A fitted model's guesses

Crystal  Symmetry  Theory  G-modulus [GPa]
Pd$_{9}$SnSb$_{2}$  #123  ML-r²SCAN  46.3
(N2H5)(BF4)  C2/c  ML-r2SCAN+rVV10  9.6
Bi$_{3}$TiH$_{13}$  #63  ML-r²SCAN  8.3
InSn3Sb  Cm  ML-r2SCAN+rVV10  22.2
Re$_{5}$B$_{7}$  #194  ML-r²SCAN  248
TiNbPdAu  #99  ML-r²SCAN  67
SiSnGe$_{4}$S$_{12}$  #15  ML-r2SCAN+rVV10  15.3
CaHf2SnS6  Pmc21  ML-r2SCAN+rVV10  28.3
Sc$_{8}$Co$_{16}$O$_{3}$  #162  ML-r²SCAN  63
Sc$_{5}$Ca$_{4}$Pt  #129  ML-r²SCAN  19.2
AlNi14Ir2O18  P31m  ML-r2SCAN+U  81
Cu2HgGeTeS3  Cm  ML-r2SCAN+rVV10  25.4
TiFe$_{4}$Ge  #12  ML-r²SCAN  76
Sr$_{2}$LaAg$_{3}$  #65  ML-r²SCAN  15.9
Y$_{2}$Rh$_{4}$Ga$_{3}$  #64  ML-r²SCAN  48.4
Cr$_{8}$In$_{4}$GaSi$_{3}$  #129  ML-r²SCAN  53
Sr$_{3}$Y$_{2}$O$_{6}$  #2  ML-r²SCAN  53
Ag$_{6}$Ge$_{2}$ThS$_{9}$  #9  ML-r2SCAN+rVV10  14.7
Pd$_{3}$Sn$_{2}$Ag$_{2}$  #83  ML-r²SCAN  27.6
Mn$_{2}$ZrO$_{6}$  #12  ML-r2SCAN+U  101
Sr$_{2}$PuAlGaO$_{7}$  #8  ML-r2SCAN+U  62
Ag$_{6}$Ga$_{3}$Al$_{2}$  #166  ML-r²SCAN  19.6
Ca4Ni3In16  P4/mmm  ML-r²SCAN  31.5
Ga$_{2}$AlCrS$_{6}$  #146  ML-r2SCAN+U  46.6
InPSe2S2  #1  ML-r2SCAN+rVV10  14.3
LaMg$_{6}$Zn$_{3}$Ag  #187  ML-r²SCAN  28.7
Ba$_{8}$As$_{5}$O  #82  ML-r2SCAN+rVV10  18.1
Li2CeAgBi2  P-3m1  ML-r²SCAN  28.4
Ga$_{4}$P$_{3}$N  #38  ML-r²SCAN  60
Sc$_{2}$HfS$_{5}$  #12  ML-r²SCAN  31.3
Th$_{2}$TaNiMoO$_{5}$  #164  ML-r²SCAN  85
VCrC$_{4}$  #71  ML-r²SCAN  191